ordered Al$_{0.5}$In$_{0.5}$As$_2$Au$_6$ [P4mm, no. 99], (102) facet by an ML model of the study of adsorption in HSE06 (starting from r2SCAN's structures) => ΔE$_{ads}$(HCOO) at the HSE06 level -1.52 eV
SrCd2P2 [P-3m1], (0001) surface by ML-RPBE => energy of hydrogen adsorption with the revised Perdew–Burke–Ernzerhof (RPBE) functional 0.75 eV
Gd$_4$CoCd intermetallic [F-43m, no. 216], (311) facet by ML-BEEF-vdW, on RPBE's structures => N adsorption energy (BEEF-vdW) -2.50 eV
Ce2Tc [Pnma], (102) surface by ML-RPBE => energy of oxygen adsorption with the revised Perdew–Burke–Ernzerhof (RPBE) functional -2.45 eV
TiRhAuZn intermetallic [I-4m2, no. 119], (112) facet by ML-RPBE => energy of oxygen adsorption with the revised Perdew–Burke–Ernzerhof (RPBE) functional -0.91 eV
YTiPt$_6$ intermetallic [P4/mmm, no. 123], (112) facet by ML-RPBE => energy of sulfur adsorption with the revised Perdew–Burke–Ernzerhof (RPBE) functional -1.78 eV
cesium platinum selenide CsPtSe [P2$_1$3, no. 198], (100) facet by ML-BEEF-vdW, on RPBE's structures => O adsorption energy (BEEF-vdW) 1.11 eV
Mg2In3Bi [P-1], (1-10) surface by ML-BEEF-vdW, on RPBE's structures => C adsorption energy (BEEF-vdW) 3.72 eV
Ti3Sn3Fe5 [C2/m], (40-3) surface by ML-RPBE => E$_{ads}$ of OH (RPBE) -1.33 eV
YTiInCN [Pmmm, no. 47], (016) facet by ML-r2SCAN meta-GGA => energy of fluorine adsorption with the regularized-restored SCAN (r²SCAN) functional -2.39 eV
Au$_3$Co$_2$Al intermetallic [P4/mmm, no. 123], (110) facet by ML-r2SCAN meta-GGA => energy of hydrogen adsorption with the regularized-restored SCAN (r²SCAN) functional -0.22 eV
W3Ga [P42/n], (110) surface by ML-RPBE => energy of nitrogen adsorption with the revised Perdew–Burke–Ernzerhof (RPBE) functional -1.03 eV
MnSiSn$_2$Ir$_5$ [P3, no. 143], (10-10) facet by ML-r2SCAN meta-GGA => H$_2$O adsorption energy (r2SCAN) -0.59 eV
MgCo4B4 [P42/nmc], (110) surface by ML-r2SCAN meta-GGA => OH adsorption energy (r2SCAN) -1.49 eV
Co$_5$In$_3$ intermetallic [C2/c, no. 15], (221) facet by an ML model of the study of adsorption in HSE06+D4 (starting from r2SCAN's structures) => energy of adsorption of hydrogen from D4-corrected HSE06 -0.72 eV
BaPt$_5$Au$_7$ intermetallic [Imm2, no. 44], (015) facet by an ML model of the study of adsorption in HSE06 (starting from r2SCAN+rVV10's structures) => ΔE$_{ads}$(CO) at the HSE06 level -2.07 eV
Zn$_2$GeSbPd$_2$ [P4mm, no. 99], (110) facet by ML-r2SCAN meta-GGA => CO adsorption energy (r2SCAN) -0.71 eV
Cu$_3$SiTe [P2/c, no. 13], (111) facet by ML-RPBE => E$_{ads}$ of CO (RPBE) -0.49 eV
Se$_7$Cu$_{11}$Sb$_5$O$_{23}$ [Pm, no. 6], (001) facet by an ML model of the study of adsorption in HSE06 (starting from r2SCAN's structures) => HSE06-calculated oxygen adsorption energy ΔE_O 2.81 eV
CeCu4Al3 [P4/mmm], (102) facet by ML-RPBE => energy of nitrogen adsorption with the revised Perdew–Burke–Ernzerhof (RPBE) functional -1.33 eV
HfZnBi$_2$ intermetallic [P4/mmm, no. 123], (111) facet by ML-RPBE => energy of hydrogen adsorption with the revised Perdew–Burke–Ernzerhof (RPBE) functional -0.04 eV
Li$_3$Hf$_{10}$TaNb$_2$N$_{16}$ [I-42m, no. 121], (001) facet by ML-RPBE => E$_{ads}$ of OH (RPBE) -1.31 eV
yttrium nickel sulfide YNi$_4$S$_8$ [P6$_3$/mmc, no. 194], (0001) facet by an ML model of the study of adsorption in HSE06 (starting from r2SCAN+rVV10's structures) => HSE06-calculated sulfur adsorption energy ΔE_S -0.06 eV
gadolinium titanium vanadium sulfide Gd$_3$TiV$_3$S$_5$ [P4$_2$/m, no. 84], (100) facet by ML-RPBE => energy of nitrogen adsorption with the revised Perdew–Burke–Ernzerhof (RPBE) functional -1.51 eV
lanthanum magnesium platinum germanide LaMgPt$_2$Ge$_2$ [P-3m1, no. 164], (10-12) facet by ML-RPBE => energy of nitrogen adsorption with the revised Perdew–Burke–Ernzerhof (RPBE) functional 0.00 eV
niobium nickel germanide NbNi$_{12}$Ge$_3$ [P4/mmm, no. 123], (001) facet by ML-RPBE => energy of carbon adsorption with the revised Perdew–Burke–Ernzerhof (RPBE) functional 1.40 eV
Bi$_7$CuNi$_3$AsO$_{24}$ [Cmme, no. 67], (111) facet by ML-r2SCAN meta-GGA => H$_2$O adsorption energy (r2SCAN) -1.02 eV
ordered Zn$_{0.25}$Cd$_{0.75}$Te [P-43m, no. 215], (100) facet by ML-r2SCAN meta-GGA => CO adsorption energy (r2SCAN) -0.16 eV
Ca$_6$PtAl$_5$ intermetallic [Cmmm, no. 65], (100) facet by ML-BEEF-vdW, on RPBE's structures => N adsorption energy (BEEF-vdW) -1.29 eV
MgAu5As [P4/mmm], (103) surface by ML-RPBE => energy of oxygen adsorption with the revised Perdew–Burke–Ernzerhof (RPBE) functional 1.03 eV
HgP4 [P21/c], (10-2) surface by an ML model of the study of adsorption in HSE06 (starting from r2SCAN+rVV10's structures) => ΔE$_{ads}$(CO) at the HSE06 level -0.22 eV
lanthanum selenide La$_2$Se$_3$ [Fddd, no. 70], (010) facet by an ML model of the study of adsorption in HSE06 (starting from r2SCAN's structures) => HSE06-calculated sulfur adsorption energy ΔE_S -0.12 eV